Estimated by a model fitted to DFT

estimated HSE06 predicts that Sn at a site normally held by Al adjacent to Zr on the Al sublattice in wurtzite AlN has a binding energy with the Fermi level at the valence band's top of -0.55 eV. surrogate HSE06 predicts that Te at a C site paired with a C_i interstitial in 4H-SiC (P63mc) has a reaction energy gain for Te_C(0) + C_i(0) → Te_C–C_i(0) of 2.37 eV. ML-estimated HSE06 predicts that an extra N atom between lattice sites and the W_Al substitutional defect side by side in θ-Al2O3 (C2/m) has a binding energy at E_F = the valence band's top of -2.61 eV. ML-predicted HSE06 predicts that a nearest-neighbor pair of a Hf interstitial and As replacing an O atom in polar orthorhombic HfO2 (Pca21) has a pair binding energy (As_O(-1) + Hf_i(+2) → As_O–Hf_i(+1)) of 1.2 eV.